Machine-learning estimates for possibly hypothetical materials:

Q: What does ML-r²SCAN+U give for LiMnFeO₃ (space group Cm)?
A: The shear modulus is 33.5 GPa.

Task: estimate the ML-DFT-r2SCAN result for SrCuFeO₆ (space group P2/m).
Answer: shear modulus 38.5 GPa

Task: estimate the ML-DFT-r2SCAN result for Cu₃TaSe₂S₂ (space group P3₁21).
Answer: shear modulus 25.2 GPa

Q: What does ML-r²SCAN+D4 give for B₃Al (space group R3m)?
A: The shear modulus is 129 GPa.